Compound  Space group  Method  Result
rhombohedral GaCuCo2Sc4  R-3m, #166  ML-r2SCAN  plasma frequency 3.4 eV
tetragonal PdHfTa2  P4/mmm, #123  ML-r2SCAN  plasma frequency 5.2 eV
tetragonal ZnRh4CoSi2  P4/mmm, #123  ML-r2SCAN  plasma frequency 3.9 eV
monoclinic In2IrBa6  P21/c, #14  ML-r2SCAN  plasma frequency 1.3 eV
tetragonal RhAg4Sc2Zr7  P-4m2, #115  ML-r2SCAN  plasma frequency 2.8 eV
LaNbGe4Te4  Cm  ML-r²SCAN+rVV10, from the Fermi surface  mean plasma frequency 1.5 eV
tetragonal Ga14VMg  P4/mmm, #123  ML-r2SCAN  plasma frequency 5.4 eV
ZrRuIrGa  Pmmm  ML-r2SCAN  plasma frequency 2.4 eV
SrCu2Ga3  Cmcm  ML-r2SCAN  plasma frequency 3.3 eV
orthorhombic CuLa2  Pnma, #62  ML-r2SCAN  plasma frequency 2.6 eV
orthorhombic PdRhMg3  Cmcm, #63  ML-r2SCAN  plasma frequency 5.1 eV
orthorhombic Tc2CoAl9  Cmcm, #63  ML-r2SCAN  plasma frequency 2.7 eV